Estimated by a model fitted to DFT

| compound | space group | case | method | result |
|---|---|---|---|---|
| monoclinic ZrO2 | - | In_Zr-Y_Zr complex | surrogate HSE06 | neutral-state association energy 1.16 eV |
| HfZrO4 | Pc | Ga substituting for Hf paired with a F atom at an interstitial site, an ordered alloy | surrogate HSE06 | binding energy of the neutral pair 1.23 eV |